Mg3In9AgBiTeP (P1, #1) | ML-r²SCAN | elastic shear modulus: 13.5 GPa
ScTiPd2 (P213), (110) surface | ML-r²SCAN | ΔE_CO* (r2SCAN): -2.49 eV
monolayer InSe on NiAl(110) | ML-r²SCAN+rVV10 | unrelaxed work of adhesion: 0.37 J m-2
Ba2Au6GeSb (C2/m, #12), neutral V(Ba), Ba-rich | ML-r²SCAN | formation enthalpy: 3.53 eV
bilayer Mg2Ga2Te5 | ML-r²SCAN+rVV10 (remark: this method failed a lab check) | reversible work of separation per unit interface area: 0.245 J m-2
SmMoO4Br (C2/m, #12) | ML-r²SCAN | hole eff. mass: 1.17 m₀
amorphous Ge–Sb–Se (50 at.% Ge, 15 at.% Sb and 35 at.% Se) | ML-r²SCAN+rVV10 (remark: a learned potential made the glass) | formation energy relative to the pure elements: -0.02 eV/atom
Fe3Co2Ge (P-3m1) | ML-r²SCAN | predicted energy gap: 0.00 eV
MgPdGe2Se (I4mm, #107) | ML-r²SCAN | K0: 77 GPa
F-43m SiC(110) on I41/a CaMoO4(001) | ML-r²SCAN+rVV10 (remark: this method failed a lab check) | work of separation (WoS): 1.74 J m-2
intermetallic BaSrCo4Ga2 (P-6m2, #187) | ML-r²SCAN | enthalpy of formation: -0.10 eV/atom
copper zinc oxide (CuZn3O3) (P3m1, #156), (10-10) slab | ML-r²SCAN | surface energy σ: 0.90 J m-2
AgNi5Pt2 (I4/mmm) | ML-r²SCAN | elastic shear modulus: 78 GPa
magnesium zinc selenide (MgZn2Se3) (Cmc21, #36), (100) slab | ML-r²SCAN | valence band maximum below the vacuum level: 6.40 eV
W5Si3-type Mo5Si3(101) covered by Sb(0001) | ML-r²SCAN+rVV10 (remark: this method failed a lab check) | interfacial cleavage energy: 1.73 J m-2
C16H14N2O3(101) (P-1, #2), from the bulk band edges | ML-HSE | valence band maximum below the vacuum level: 5.96 eV
GdZr3Rh3NiSb4 (R3m) | ML-r²SCAN | K0: 131 GPa
Cd(0001)/Bi2GeO5(110) Schottky contact | ML-r²SCAN+rVV10 with HSE06 band edges (remark: this method failed a lab check) | φBn: 0.62 eV
R-3m Ba3V2O8(0001) on I41/amd HfSiO4(100) | ML-r²SCAN+rVV10 (remark: this method failed a lab check) | work of separation (WoS): 0.77 J m-2
Sc35Ti4AlSb18P20 (Cmcm, #63) | ML-GGA-PBEsol | predicted energy gap: 0.00 eV
ZnGa2O4(110)/LaSb(100) interface | ML-r²SCAN+rVV10 (remark: this method failed a lab check) | work of separation (WoS): 1.34 J m-2
Zn0.6875Cd0.3125Se/GaSb on MgS0.3125Te0.6875(110) | ML-HSE06+SOC (remark: this method failed a lab check) | Ev(Zn0.6875Cd0.3125Se) - Ev(GaSb): -1.34 eV
intermetallic Nb8FeBi2 (Immm, #71) | ML-r²SCAN | plasma energy ħω_p: 2.48 eV
zircon-type ScPO4(100) covered by CoAl(110) | ML-r²SCAN+rVV10 with HSE06 band edges | φBn: 2.09 eV
amorphous Ge–Se–S (45 at.% Ge, 19 at.% Se and 36 at.% S) | ML-r²SCAN+rVV10 (remark: a learned potential made the glass) | gravimetric density: 3.87 g/cm³
film of SrF2(111) on InGaSb2(100) [zincblende (110)] | ML-r²SCAN+rVV10 with HSE06 band edges | Ev(SrF2) - Ev(InGaSb2): -5.86 eV
K4Mg2Si2TeS7 (P-62m, #189), temperature: 300 | ML-r²SCAN+rVV10 | lattice contribution to the thermal conductivity at room temperature (directional average, single isotope per element, r2SCAN + BTE): 0.90 W/m·K
FrCs7BaLi8Cd7Br32 (P31c, #159) | ML-r²SCAN+rVV10 | average electron effective mass: 0.44 m₀
yttrium zirconium niobium carbide (YZrNb2C4) (P-1, #2) | ML-r²SCAN | predicted energy gap: 0.00 eV
GaSb/In0.25Al0.125Ga0.625As heterojunction, strained to GaSb (001) | ML-HSE06+SOC (remark: this method failed a lab check) | Ev(GaSb) - Ev(In0.25Al0.125Ga0.625As): 0.36 eV
Pm-3n Mo3Si(100) on Pnma GeS(100) | ML-r²SCAN+rVV10 with HSE06 band edges (remark: this method failed a lab check) | φBn: 0.74 eV
amorphous Hf-Y-La-O-N (cation ratio Hf:Y:La = 74:20:6, N/(N+O) = 0.24) | ML-r²SCAN with HSE06's shift (remark: a learned potential made the glass; this method failed a lab check) | predicted Tauc bandgap Eg: 3.79 eV